Provenance: each value below was estimated by a machine-learned model emulating the named method, and none was calculated or measured. Some random noise has been added.

With ML-HSE, the binding energy E_b (neutral pair from neutral constituents, positive = bound) for the Ni_i–Au_i center in silicon is 1.0 eV.
ML-HSE binding energy of the complex (neutral defects, isolated defects minus complex) for a pair made of the Ag interstitial and Ag at the Ge position in zinc-blende Si0.5Ge0.5 (ordered alloy): 1.2 eV.
The ML-HSE data give the total vacancy-dopant binding energy for a vacancy whose nearest neighbours include three Ga in diamond-cubic germanium (remark: all defects neutral) as about 1.5 eV.
The entry for an interstitial tantalum atom attached to a vacant site bordered by one Bi in substitutional positions in diamond-cubic germanium (Fd3̄m) records the ML-HSE interstitial detachment energy (cost of moving the added interstitial far from the cluster, all species neutral) as 2.68 eV.
Evaluating the interstitial trapping energy (energy before capture minus energy after, neutral charge states throughout) for interstitial manganese attached to the Ga3V complex in diamond-cubic Ge (Fd-3m) with ML-HSE gives about 2.7 eV.
The pair binding energy (positive = bound) for neutral pair from neutral constituents obtained with ML-HSE for Se on Si's site next to interstitial Cl in diamond cubic Si (Fd-3m) is about 1.40 eV.
With exchange and correlation described by ML-HSE, the binding energy (neutral defects, energy cost of separating the pair) for a complex of tungsten on a lattice site and interstitial molybdenum in silicon is about 2.1 eV.
